Properties predicted by machine learning for known or invented materials:

compound & functional & remark & result \\
\hline
Zn$_{x}$Cd$_{1-x}$S (x = 0.4375)/In$_{0.125}$Al$_{0.1875}$Ga$_{0.6875}$As$_{0.8125}$P$_{0.1875}$ interface, pseudomorphic on In$_{0.375}$Al$_{0.625}$As(001) & ML-HSE06 with spin–orbit coupling & this method failed a lab check & CBO (In$_{0.125}$Al$_{0.1875}$Ga$_{0.6875}$As$_{0.8125}$P$_{0.1875}$ relative to Zn$_{0.4375}$Cd$_{0.5625}$S) 0.22 eV \\
GaAs/In$_{x}$Al$_{1-x}$P (x = 0.9375) interface, pseudomorphic on In$_{0.125}$Al$_{0.875}$As(001) & ML-HSE06 with spin–orbit coupling & this method failed a lab check & CBO (In$_{0.9375}$Al$_{0.0625}$P relative to GaAs) 0.01 eV \\
CdS/AlSb on InAs(110) & ML-HSE06 with spin–orbit coupling & this method failed a lab check & CBO (AlSb relative to CdS) 1.23 eV \\
CdSe/Hg$_{x}$Mg$_{1-x}$Se (x = 0.3125) interface, pseudomorphic on Cd$_{0.3125}$Mg$_{0.6875}$Se$_{0.5}$Te$_{0.5}$(001) & ML-HSE06 with spin–orbit coupling & this method failed a lab check & CBO (Hg$_{0.3125}$Mg$_{0.6875}$Se relative to CdSe) 0.27 eV \\
CdS$_{1-x}$Te$_{x}$ (x = 0.8125)/MgSe$_{1-x}$Te$_{x}$ (x = 0.875) interface, pseudomorphic on CdSe$_{0.125}$Te$_{0.875}$(001) & ML-HSE06 with spin–orbit coupling & this method failed a lab check & CBO (MgSe$_{0.125}$Te$_{0.875}$ relative to CdS$_{0.1875}$Te$_{0.8125}$) 1.13 eV \\
Hg$_{0.0625}$Zn$_{0.6875}$Cd$_{0.25}$Se/Al$_{x}$Ga$_{1-x}$As (x = 0.875) interface, pseudomorphic on Si$_{0.3125}$Ge$_{0.6875}$(001) & ML-HSE06 with spin–orbit coupling & this method failed a lab check & CBO (Al$_{0.875}$Ga$_{0.125}$As relative to Hg$_{0.0625}$Zn$_{0.6875}$Cd$_{0.25}$Se) 0.54 eV \\
Si$_{1-x}$Ge$_{x}$ (x = 0.875)/Si$_{1-x}$Ge$_{x}$ (x = 0.25) interface, pseudomorphic on Ge(110) & ML-HSE06 with spin–orbit coupling & this method failed a lab check & CBO (Si$_{0.75}$Ge$_{0.25}$ relative to Si$_{0.125}$Ge$_{0.875}$) -0.30 eV \\
CdS$_{1-x}$Se$_{x}$ (x = 0.3125)/In$_{x}$Al$_{1-x}$As (x = 0.5625) interface, pseudomorphic on GaSb(110) & ML-HSE06 with spin–orbit coupling & this method failed a lab check & CBO (In$_{0.5625}$Al$_{0.4375}$As relative to CdS$_{0.6875}$Se$_{0.3125}$) 0.16 eV \\
InP/ZnSe on Si0.25Ge0.75(110) & ML-HSE06 with spin–orbit coupling & this method failed a lab check & CBO (ZnSe relative to InP) 0.29 eV \\
Ge/Si$_{0.78125}$Ge$_{0.1875}$Sn$_{0.03125}$ interface, pseudomorphic on ZnSe$_{0.75}$Te$_{0.25}$(110) & ML-HSE06 with spin–orbit coupling & this method failed a lab check & CBO (Si$_{0.78125}$Ge$_{0.1875}$Sn$_{0.03125}$ relative to Ge) -0.13 eV \\
Ge/Si0.84375Ge0.15625 on CdS(110) & ML-HSE06 with spin–orbit coupling & this method failed a lab check & CBO (Si$_{0.84375}$Ge$_{0.15625}$ relative to Ge) -0.13 eV \\
ZnSe/In$_{0.875}$Ga$_{0.125}$As$_{0.6875}$P$_{0.3125}$ interface, pseudomorphic on In$_{0.375}$Ga$_{0.625}$As(001) & ML-HSE06 with spin–orbit coupling & this method failed a lab check & CBO (In$_{0.875}$Ga$_{0.125}$As$_{0.6875}$P$_{0.3125}$ relative to ZnSe) -0.60 eV \\
Zn$_{x}$Cd$_{1-x}$Se (x = 0.25)/MgS$_{1-x}$Se$_{x}$ (x = 0.5) interface, pseudomorphic on Zn$_{0.375}$Cd$_{0.625}$Se(001) & ML-HSE06 with spin–orbit coupling & this method failed a lab check & CBO (MgS$_{0.5}$Se$_{0.5}$ relative to Zn$_{0.25}$Cd$_{0.75}$Se) 1.24 eV \\
Hg0.125Zn0.375Mg0.5S0.4375Se0.5625/Si0.71875Ge0.25Sn0.03125 on Si(001) & ML-HSE06 with spin–orbit coupling & this method failed a lab check & CBO (Si$_{0.71875}$Ge$_{0.25}$Sn$_{0.03125}$ relative to Hg$_{0.125}$Zn$_{0.375}$Mg$_{0.5}$S$_{0.4375}$Se$_{0.5625}$) -0.05 eV \\
In$_{0.1875}$Ga$_{0.8125}$As$_{0.75}$P$_{0.25}$/GaP interface, pseudomorphic on GaAs$_{0.375}$P$_{0.625}$(001) & ML-HSE06 with spin–orbit coupling & this method failed a lab check & CBO (GaP relative to In$_{0.1875}$Ga$_{0.8125}$As$_{0.75}$P$_{0.25}$) 0.07 eV \\
AlAs/Al$_{x}$Ga$_{1-x}$P (x = 0.75) interface, pseudomorphic on GaP(001) & ML-HSE06 with spin–orbit coupling & this method failed a lab check & CBO (Al$_{0.75}$Ga$_{0.25}$P relative to AlAs) 0.05 eV \\